Estimates, from a fitted model

ML-estimated Debye temperature [kelvin]
Se0.8S0.2: 150
molybdenum germanide MoGe: 480
SmPtSc: 210
AlPd2Nb5 intermetallic: 330
copper mercury sulfide CuHgS2: 200
Li2Cu3Cl8Se4O16: 220
tantalum vanadium silicide Ta2V2.73Si1.27: 390
tantalum nickel silicide TaNi2Si: 290